Surrogate-model predictions

Nb3S4(10-10)/potassium niobate (010) junction; ML-predicted r2SCAN+rVV10 (remark: this method failed a lab check: work of separation); ideal work of separation: 1.48 J/m2
Fm-3m Al(110) on Pnma TiSi(110); ML-predicted r2SCAN+rVV10; ideal work of separation: 2.21 J/m2
P6/mmm YCu5(10-10) on P42/n Nb3Si(100); ML-predicted r2SCAN+rVV10; ideal work of separation: 3.23 J/m2
I4/mcm Cr5B3(101) on P63/mmc Ru(10-10); ML-predicted r2SCAN+rVV10; ideal work of separation: 5.72 J/m2
Im-3m Nb(110) on I4/mcm W5Si3(100); ML-predicted r2SCAN+rVV10; ideal work of separation: 3.5 J/m2
LiPd(0001)/Pd3Te2(010) junction; ML-predicted r2SCAN+rVV10; ideal work of separation: 2.32 J/m2
lanthanum(001) bonded to anatase-structured titanium dioxide (001); ML-predicted r2SCAN+rVV10 (remark: this method failed a lab check: a work of adhesion's change between two substrates); ideal work of separation: 2.21 J/m2
tantalum hemicarbide (01-11)/TaRu(101) junction; ML-predicted r2SCAN+rVV10; ideal work of separation: 4.36 J/m2
SrSi6N8(110)/LSO(20-1) junction; ML-predicted r2SCAN+rVV10; ideal work of separation: 2.31 J/m2
Co2MnSi(110)/PtIn2(110) junction; ML-predicted r2SCAN+rVV10; ideal work of separation: 2.65 J/m2
Fd-3m NdMg2(111) on Fd-3m TiW(100) [bcc (100)]; ML-predicted r2SCAN+rVV10; ideal work of separation: 2.63 J/m2
La(001) on Ti-ended Ti2AlN(0001) (211 MAX structure); ML-predicted r2SCAN+rVV10 (remark: this method has passed no lab check, and failed one on pairs that react); ideal work of separation: 2.66 J/m2
I4/mmm In(110) on Pm-3m FeNi3(110); ML-predicted r2SCAN+rVV10; ideal work of separation: 2.75 J/m2
P63/mmc Co(0001) on P4/mbm Mo3B2(110); ML-predicted r2SCAN+rVV10; ideal work of separation: 5.66 J/m2
CuPd(110) bonded to N-terminated tungsten carbide-structured tantalum nitride (10−12); ML-predicted r2SCAN+rVV10 (remark: this method has passed no lab check, and failed one on pairs that react); ideal work of separation: 2.14 J/m2
Co(0001) on NaF(001) (rock salt structure); ML-predicted r2SCAN+rVV10 (remark: this method failed a lab check: a work of adhesion's change between two substrates); ideal work of separation: 0.38 J/m2